compound, theory, remark, Vth change [V]
amorphous SiO2/HfO2 gate stack with 75% Na–25% Po oxide dipole layer, ML-DFT (r2SCAN), a learned potential made the glass; this method failed a lab check; the HfO2 is largely crystalline, -1.49
amorphous SiO2/HfO2 with an oxide layer of 75% Dy and 25% Eu, ML-DFT (r2SCAN), a learned potential made the glass; this method failed a lab check; the HfO2 is largely crystalline, -0.41
amorphous SiO2/HfO2 with an oxide layer of 75% W and 25% P, ML-DFT (r2SCAN), a learned potential made the glass; this method failed a lab check; the HfO2 is largely crystalline, -0.27
amorphous SiO2/HfO2 gate stack with 75% Zr–25% Mg oxide dipole layer, ML-DFT (r2SCAN), a learned potential made the glass; this method failed a lab check; the HfO2 is largely crystalline, -0.14
amorphous SiO2/HfO2 gate stack with 75% Sc–25% Ge oxide dipole layer, ML-DFT (r2SCAN), a learned potential made the glass; this method failed a lab check; the HfO2 is largely crystalline, -0.12
amorphous SiO2/HfO2 with an oxide layer of 75% Ac and 25% Ti, ML-DFT (r2SCAN), a learned potential made the glass; this method failed a lab check; the HfO2 is largely crystalline, -0.49
amorphous SiO2/HfO2 gate stack with 50% Ag–50% Dy oxide dipole layer, ML-DFT (r2SCAN), a learned potential made the glass; this method failed a lab check; the HfO2 is largely crystalline, -0.83
amorphous SiO2/HfO2 gate stack with 75% Ta–25% Dy oxide dipole layer, ML-DFT (r2SCAN), a learned potential made the glass; this method failed a lab check; the HfO2 is largely crystalline, -0.15